Machine-learning estimates

We ran ML-DFT-r2SCAN on Mg2Co3Ag3 [Pmn21] and found that its shear modulus G is 38.3 GPa.
We ran ML-DFT-r2SCAN on the (001) surface of Sr3Bi2(AsO4)4 [C2/c] and found that its surface formation energy is 0.62 J m⁻².